Surrogate-model predictions

At the surrogate r2SCAN+rVV10 level, P2_12_12_1 KAs(010) with a R-3m As(0001) overlayer (remark: this method failed a lab check: work of separation) shows a W_sep of 0.32 J/m^2.
At the surrogate r2SCAN+rVV10 level, R-3 In6WO12(0001) with a P-6m2 LiPd(0001) overlayer (remark: this method failed a lab check: work of separation) shows a W_sep of 2.68 J/m^2.
According to surrogate r2SCAN+rVV10, R-3m KTbS2(10-14) on F-43m InP(100) has a W_sep of 0.74 J/m^2.
According to surrogate r2SCAN+rVV10, Pnma GeSe(100) with a Pmmm KAuO2(001) overlayer has a W_sep of 0.26 J/m^2.
According to surrogate r2SCAN+rVV10, C2/c Y2MoO6(010) with a P-42_1c Pd4Se(001) overlayer (remark: this method failed a lab check: work of separation) has a W_sep of 1.41 J/m^2.
At the surrogate r2SCAN+rVV10 level, Fm-3m Na2S(111) with an I4/mcm CuAl2(101) overlayer (remark: this method failed a lab check: work of separation) shows a W_sep of 0.52 J/m^2.
At the surrogate r2SCAN+rVV10 level, P6_3/mcm Hf5Al3N(10-10) with a Cmcm Zr3AlN(010) overlayer shows a W_sep of 3.76 J/m^2.
According to surrogate r2SCAN+rVV10, Fd-3m NdMg2(111) with a Pm-3m LaB6(111) overlayer has a W_sep of 2.16 J/m^2.
According to surrogate r2SCAN+rVV10, R-3m CuCrO2(1-102) with an I4_1/amd BaCu2O2(101) overlayer has a W_sep of 1.06 J/m^2.
According to surrogate r2SCAN+rVV10, Cmcm ScGe(010) with a Cmcm ZrSi2(021) overlayer has a W_sep of 2 J/m^2.
According to surrogate r2SCAN+rVV10, P6_3/mmc Tc(0001) with a Fm-3m Rh(111) overlayer has a W_sep of 6.16 J/m^2.
At the surrogate r2SCAN+rVV10 level, Fm-3m LaS(100) on Pm-3m FeNi3(111) shows a W_sep of 2.19 J/m^2.